* Fm-3m BaF2(110) on P63mc ZnO(10-10): ML-r2SCAN+rVV10 with HSE06 band edges valence band discontinuity ΔE_v (positive if higher in the film) -2.93 eV
* F-43m BN(100) on I41/amd ZrSiO4(100): ML-r2SCAN+rVV10 with HSE06 band edges valence band discontinuity ΔE_v (positive if higher in the film) 2.83 eV
* tetragonal MgF2(101)/cubic GeTe(100) interface: ML-r2SCAN+rVV10 with HSE06 band edges valence band discontinuity ΔE_v (positive if higher in the film) -6.22 eV
* tetragonal MnF2(100)/rhombohedral CaPtF6(01-12) interface: ML-r2SCAN+rVV10 with HSE06 band edges valence band discontinuity ΔE_v (positive if higher in the film) 1.49 eV
* orthorhombic BaNb2O6(010)/cubic LiCl(100) interface: ML-r2SCAN+rVV10 with HSE06 band edges valence band discontinuity ΔE_v (positive if higher in the film) -0.25 eV
* rhombohedral MoS2(0001)/cubic Mg2Ge(111) interface: ML-r2SCAN+rVV10 with HSE06 band edges valence band discontinuity ΔE_v (positive if higher in the film) -1.02 eV
* cubic ZnAl2O4(110)/orthorhombic SiS2(010) interface: ML-r2SCAN+rVV10 with HSE06 band edges valence band discontinuity ΔE_v (positive if higher in the film) -0.95 eV
* cubic RbCaF3(110)/cubic InP(100) interface, coincidence cell 2: ML-r2SCAN+rVV10 with HSE06 band edges valence band discontinuity ΔE_v (positive if higher in the film) -5.19 eV